Importantly, the ML-estimated Youngs modulus of Zn<sub>3</sub>Bi<sub>2</sub> is 39.2 GPa.
Actually the ML-estimated fundamental band gap of Fdd2 HfP<sub>2</sub>Se<sub>6</sub> is 1.79 eV.
As discussed, the ML-estimated lattice constant of Er4Mn0.0335Fe0.6365Ga12 (space group Im-3m) is 8.6 ångströms.
The room-temperature ML-estimated in-plane lattice constant for CaLa3AlS7 (P63) is approximately 0.93 nm.
Actually the ML-estimated incompressibility of LiCdAs is 51 GPa.
Parameter used for Ba<sub>3</sub>GaSe<sub>4</sub>Br — ML-estimated band gap: 2.80 eV
The ML-estimated bulk modulus of WFeIrSi (room temperature) is 527 GPa.
BaAgLiSnS<sub>4</sub> (C2)'s room-temperature ML-estimated bandgap is 2.2 eV.
We study chlorine pentafluoride, whose ML-estimated longitudinal sound velocity is 2.34 km/s.
As discussed, the ML-estimated direct gap E_g^d of Al0.24Ga0.76P is 2.2 electron-volts.
ErPt<sub>6</sub>Sn<sub>6</sub> [I4/mmm] is characterized by an ML-estimated enthalpy of formation from the elements of -0.62 eV/at..
Parameter used for Cd3H12WBr9N5 — ML-estimated band gap: 4.6 eV